Estimates from a network trained on simulations for real and hypothetical materials (not calculations)

When C<sub>20</sub>H<sub>18</sub>Ru<sub>2</sub>N<sub>2</sub>O<sub>6</sub>Pd in P-1 is calculated with ML-r²SCAN+rVV10, the hole mass is 16.9 m_e.
When Pa<sub>5</sub>Se<sub>4</sub>S in R-3m is calculated with ML-HSE06, the predicted band gap is 0.00 eV.